Surrogate-model predictions

## Imm2 Cu2GeTe3(101) on P63/mmc Ti2GaC(0001)
ML-estimated r2SCAN+rVV10 results
work of separation: 3.11 J m-2

## Pm-3m MgAu(110) on P-4m2 Si3Ge(110) [diamond structure (100)]
ML-estimated r2SCAN+rVV10 results
remark: this method failed a lab check: work of separation
work of separation: 1.65 J m-2

## Im-3m Ta(110)/I-42m Cu2ZnGeS4(001) interface
ML-estimated r2SCAN+rVV10 results
remark: this method failed a lab check: work of separation
work of separation: 2.95 J m-2

## I4/mmm TiAl3(001)/P-3m1 Nd2O2Se(01-11) interface
ML-estimated r2SCAN+rVV10 results
remark: this method failed a lab check: work of separation
work of separation: 1.58 J m-2